Properties predicted by machine learning for real and hypothetical materials:

Formula  Space group  Case  Functional  Remark  Result
Sm2Zn(SeO4)2(TeO3)2  Pnma, No. 62  -  ML-r²SCAN  without LO-TO splitting  highest zone-center phonon frequency 959 cm⁻¹
F-43m ZnTe(110) on P63/mmc InSe(0001)  -  -  ML-r2SCAN+rVV10 with HSE06 band edges  -  valence offset (film less substrate) 0.30 eV
ordered Sn0.875Ge0.125O2  Immm, No. 71  N_{O} defect, at the chemical potential limit most favorable to the defect  ML-r2SCAN with HSE06 band edges  further charges may be stable  formation energy with Fermi level in mid gap 2.75 eV
Zr5CrTeS4  R3, No. 146  -  ML-r2SCAN+rVV10  -  mean linear thermal expansion at 300 K 9.6 ppm/K
BaTi on amorphous HfSiO4  -  -  ML-r²SCAN  a learned potential made the glass; this method failed a lab check  effective work function 3.60 eV
K(110) on ThO2(111) (fluorite structure)  -  -  ML-r2SCAN+rVV10 with HSE06 band edges  -  electron barrier 1.07 eV
Li(100) [Im-3m] on Ag2BaGeS4(001) [I-42m]  -  -  ML-r2SCAN+rVV10  this method failed a lab check  work of separation 1.51 J/m²
Si0.54Al0.46O1.77 glass  -  -  an ML model of a learned potential  -  density 2.44 g/cm³
Tm10Zr4O23  Amm2, No. 38  -  ML-r²SCAN  without LO-TO splitting  highest zone-center phonon frequency 719 cm⁻¹
VGaRh6  P4/mmm, No. 123  Va_{V}[0] defect, in the vanadium-rich limit  ML-r²SCAN  -  formation energy 3.28 eV
MgGe2B12  C2/m  -  ML-r2SCAN+rVV10  -  estimated band gap 2.08 eV
Co alloyed with Bi (T = 700 K)  -  -  ML-r²SCAN  -  free energy of segregation to grain boundaries -1.06 eV